- lithium bismuth oxide Li<sub>7</sub>BiO<sub>2</sub> (#109), neutral O monovacancy (V<sub>O</sub>), oxygen chemical potential at its upper limit: ML-r2SCAN+rVV10 formation energy 6.6 eV
- silver cobalt germanide AgCoGe (#62), neutral Ag monovacancy (V<sub>Ag</sub>), silver chemical potential at its upper limit: ML-DFT-r2SCAN formation energy 0.3 eV